Estimates for ideal, clean interfaces

Calculations on the I4̄2m NiSi₃P₄(100)/C2/c BiVO₄(010) interface with ML-estimated r2SCAN+rVV10 yield an ideal work of separation of 0.96 J/m².
Calculations on the F4̄3m GaSb(111)A/R3̄m Ca₂AsI(0001) interface with ML-estimated r2SCAN+rVV10 yield an ideal work of separation of 0.5 J/m².
With ML-estimated r2SCAN+rVV10, we obtain for the Ccce AuSn₄(001)/Pm3̄m Ni₃Si(100) interface an ideal work of separation of 2.93 J/m².
Calculations on the Pm3̄m YAg(110)/P6₃/mmc Lu(0001) interface with ML-estimated r2SCAN+rVV10 yield an ideal work of separation of 2.31 J/m².
Calculations on Rh(111) in contact with SiC(112̄0) (4H structure) with ML-estimated r2SCAN+rVV10 (remark: this method failed its lab check) yield an ideal work of separation of 3.84 J/m².
Calculations on the Pm3̄m Cu₃Au(100)/I4̄3d Y₂C₃(100) interface with ML-estimated r2SCAN+rVV10 yield an ideal work of separation of 2.16 J/m².
With ML-estimated r2SCAN+rVV10, we obtain for the P6₃/mmc TiSe(101̄0)/Cmcm TiSi₂(001) interface an ideal work of separation of 1.83 J/m².
Calculations on the C2/m Gd₃BiO₃(100)/Pnma Sb₂S₃(100) interface with ML-estimated r2SCAN+rVV10 yield an ideal work of separation of 0.93 J/m².
Calculations on the R3̄m Bi(011̄2)/Cmcm CaPtO₃(001) interface with ML-estimated r2SCAN+rVV10 (remark: this method failed a lab check: work of separation) yield an ideal work of separation of 1.12 J/m².
With ML-estimated r2SCAN+rVV10, we obtain for P6/mmm TiB2(10-12) on Pm-3m YbIn(111) an ideal work of separation of 2.65 J/m².
With ML-estimated r2SCAN+rVV10, we obtain for the Fm3̄m Ag(110)/C2/c BiVO₄(111̄) interface (remark: this method failed a lab check: work of separation) an ideal work of separation of 0.79 J/m².
With ML-estimated r2SCAN+rVV10, we obtain for Fm-3m Al(111) on Pm-3m BaSnO3(110) (remark: this method failed a lab check: work of separation) an ideal work of separation of 2.27 J/m².
With ML-estimated r2SCAN+rVV10, we obtain for the Fd3̄m LaPt₂(110)/Im3̄m Ta(100) interface an ideal work of separation of 3.91 J/m².
With ML-estimated r2SCAN+rVV10, we obtain for the Pnma CoB(110)/Pmmn Ag₃Sn(001) interface an ideal work of separation of 2.63 J/m².
With ML-estimated r2SCAN+rVV10, we obtain for the P6̄m2 TaN(101̄0)/P4/mmm TaRu(101) interface an ideal work of separation of 3.27 J/m².
With ML-estimated r2SCAN+rVV10, we obtain for the P6₃/mmc La(0001)/Pnnm FeP₂(010) interface (remark: this method failed a lab check: work of separation) an ideal work of separation of 2.9 J/m².